Values estimated by a neural network (not first-principles results):

ML-r²SCAN+rVV10 run on KBaP (space group Pnma) finished: E_coh per atom = 3.12 eV atom⁻¹
ML-r²SCAN with HSE06 band edges run on CaW2O4 (space group Pbcm), O vacancy, in the growth environment that most promotes this defect (remark: further charges may be stable) finished: E_form at the VBM (q = -1) = 3.69 eV
ML-r²SCAN+U run on Sr3Mn2NiSe6O18 (space group C2/c) finished: vibrational free energy F_vib at T = 298 K = 26 meV per atom
ML-DFT-r2SCAN run on rhombohedral ErOF finished: band center of the strongest IR absorption = 278 cm-1
ML-DFT-r2SCAN run on CaBAl3O7 (space group P-31m), at T = 300 K finished: isochoric heat capacity Cv = 2.31 MJ/(m³ K)
ML-r²SCAN+rVV10 run on Sr2ZnAl (space group Amm2) finished: elastic modulus = 36.2 GPa
ML-r²SCAN + spin-orbit coupling run on Sr5Ta6O20 (space group P-1) finished: magnitude of the conduction-band spin splitting = 0.0 meV
ML-r²SCAN shifted to the HSE06 gap run on Mg(HCl)(AsCl6)2 (space group P2_1) finished: Abbe number Vd = 21.1
ML-DFT-r2SCAN run on Ag5Al3 (space group C2/m) finished: θD = 270 K
ML-DFT-r2SCAN run on NdRuGe (space group P4/nmm) finished: minimum principal-axis bare plasma energy ħω_p,min = 3.05 eV
ML-DFT-r2SCAN run on CrRh3O6 (space group R3) finished: Fröhlich α (electrons) = 0.45
ML-DFT-r2SCAN run on Si2ZrGa4 (space group I4/mmm) finished: product of resistivity and electron mean free path along the most favourable axis = 10.3 ×10⁻¹⁶ Ω m²
ML-DFT-r2SCAN run on CrO3 (space group P6_3), at T = 300 K finished: lattice component of thermal conductivity (κl) = 2.48 W/m-K
ML-r²SCAN+rVV10 shifted to the HSE06 gap run on K5InBr6 (space group P31m) finished: long-wavelength birefringence = 0.0061
ML-DFT-r2SCAN run on Sr3Ca2ZnGe3Pd (space group Fmmm) finished: imaginary dielectric function ε2 (interband only) at 0.75 eV = 12.6
ML-DFT-r2SCAN run on VCr5Si2 (space group P-4m2) finished: elastic modulus = 381 GPa
ML-r²SCAN+U run on Mn3TeO8 (space group Cmc2_1) finished: max. atomic-sphere spin moment ms = 3.31 μ_B
ML-r²SCAN+rVV10 run on Li2S (space group P-31m) finished: density-of-states mass md* for holes = 2.25 mₑ
ML-DFT-r2SCAN run on CaSb2O6 (space group P-31m), at T = 300 K finished: median lifetime of heat-carrying phonons = 13.6 ps
ML-DFT-r2SCAN run on Sb3PtSi (space group P2_12_12_1) finished: E_coh per atom = 3.86 eV atom⁻¹
ML-DFT-r2SCAN run on Sc2V3Cu4W3Au12 (space group P6/mmm) finished: magnitude of the spin polarization at the Fermi level = 0.2 %
ML-r²SCAN+rVV10 run on Pa3Pb2Br15 (space group Pnna) finished: n-type DOS effective mass = 12.5 mₑ
ML-r²SCAN+rVV10 run on Cs2MnAt2Cl2 (space group I4/mmm) finished: energy separation between the two lowest conduction bands = 0.37 eV
ML-DFT-r2SCAN run on Zn4H7Cl (space group Pmn2_1) finished: density-of-states mass md* for holes = 2.45 mₑ